{"compound": "crystalline MoWC2 on amorphous ZrO2", "method": "ML-r²SCAN", "remark": "a learned potential made the glass; this method failed a lab check", "effective work function (EWF) [eV]": 4.2}
{"compound": "antimony phosphide (SbP)", "space_group": "P213, cubic", "method": "ML-HSE", "estimated band gap Eg [eV]": 1.2}